ML-r2SCAN gives Fe3Cu20Ni24Au (No. 12) an estimated band gap of 0.0 eV.

ML-r2SCAN gives Zr2SnSiSe2 (No. 115) an estimated band gap of 0.0 eV.

ML-r2SCAN gives Cu6Mo5Rh9 (No. 164) an estimated band gap of 0.0 eV.

ML-r2SCAN predicts that Ga2NiAu (No. 139) has an estimated band gap of 0.0 eV.

ML-r2SCAN predicts that Mo2MnSi2 (No. 127) has an estimated band gap of 0.0 eV.

ML-r2SCAN+rVV10 predicts that C16H10AgClN2O4 (No. 7) has an estimated band gap of 2.1 eV.

ML-r2SCAN gives WPa6Ge (P4/mmm) an estimated band gap of 0.0 eV.

ML-PBEsol predicts that Cu3Ag (No. 14) has an estimated band gap of 0.0 eV.

ML-r2SCAN+rVV10 predicts that Ca6O5 (No. 62) has an estimated band gap of 0.0 eV.

ML-r2SCAN+rVV10 predicts that La5RhTe4 (R-3m) has an estimated band gap of 0.0 eV.

ML-r2SCAN predicts that Ce7GdAs8Ru24 (No. 139) has an estimated band gap of 0.0 eV.

ML-r2SCAN predicts that Be5Ni (No. 8) has an estimated band gap of 0.0 eV.